Estimates, from a fitted model

# ML-estimated formation enthalpy [eV/at.]; ML-estimated atomic volume [Å³]
protactinium tetrafluoride is -4.04 14.2
Th3ZnB18C2 is -0.46 9.9
ThSn2O6 is -2.71 13.5
UFeH8O8 is -1.55 9.4
Np24Ti2Mo4Ir3 is -0.15 22
PaGe13 is -0.09 19.9
PuPd2 is -0.77 18.6
Y2.99Th0.01La5O12 is -3.81 16.7
Pu0.44Cd0.56O2 is -2.14 13.3
CePo is -1.43 35
ThAu is -0.70 25
Cr6U2Al6Nb3 is -0.22 16.0
K2US4 is -1.56 28
Na5YbTh2F16 is -3.82 13.5
UYb2 is 0.02 33
YbNp2 is -0.04 26